ML-r2SCAN+rVV10 gives a neutral vacant gold site (Va_Au) in Au4AgPd3 in C2/m (Au-rich regime) an E_f of 1.09 eV.
ML-r²SCAN predicts that a neutral vacant tungsten site (Va_W) in W2SmLiO8 in I-4 (W-rich regime) has an E_f of 13.21 eV.
ML-r2SCAN+U predicts that a neutral vacant oxygen site (Va_O) in CaMn2P2O8 in C2/c (O-rich regime) has an E_f of 4.55 eV.
ML-r²SCAN gives a neutral vacant zirconium site (Va_Zr) in ZrB4 in Immm (Zr-rich regime) an E_f of 3.23 eV.